Estimates from a network trained on simulations for materials that may not exist (not first-principles results).

Task: estimate the ML-r²SCAN+U result for triclinic Bi2VO4 (P-1).
Answer: bulk elastic modulus 59 GPa

Task: estimate the ML-r2SCAN meta-GGA result for monoclinic H10C3N3O (P2_1).
Answer: bulk elastic modulus 16 GPa

Task: estimate the ML-r²SCAN+rVV10 result for orthorhombic LiSrAl2 (Cmcm).
Answer: bulk elastic modulus 35 GPa

Task: estimate the ML-r²SCAN+rVV10 result for tetragonal Ga2BAs (P-4m2).
Answer: bulk elastic modulus 93 GPa

Q: What does ML-r2SCAN meta-GGA give for BaV2O6 (Pnma)?
A: The bulk elastic modulus is 70 GPa.

Task: estimate the ML-r2SCAN meta-GGA result for orthorhombic Cl5Ni6Ga (Cmc2_1).
Answer: bulk elastic modulus 26 GPa

Task: estimate the ML-DFT (PBEsol) result for orthorhombic Ir2Al3 (Immm).
Answer: bulk elastic modulus 197 GPa

Task: estimate the ML-r2SCAN meta-GGA result for rhombohedral Sc4Cu2RuSn (R-3m).
Answer: bulk elastic modulus 102 GPa